Rough figures, taken from calculations and perturbed at random

1. diamond-cubic Ge (Fd-3m), interstitial H: approximate DFT-HSE06 transition level ε(+/-) measured from the VBM 0.53 eV
2. beta-silicon nitride (P6$_3$/m, hexagonal), C–B defect pair (CN–BSi): approximate DFT-HSE06 binding energy (energy cost of separating the pair) for $\mathrm{B_{Si}}^{-}$ + $\mathrm{C_{N}}^{-}$ → ($\mathrm{B_{Si}}$–$\mathrm{C_{N}}$)$^{2-}$ -1 eV
3. corundum (aluminium oxide), H–Si defect pair ($\mathrm{H_{i}}$–$\mathrm{Si_{Al}}$): approximate DFT-HSE06 transition level ε(0/-) measured from the VBM 6.52 eV
4. zincblende indium(III) phosphide (F-43m, cubic), Si–N defect pair (SiIn–NP): approximate DFT-HSE06 binding energy (energy cost of separating the pair) for E$_F$ at the CBM 0.08 eV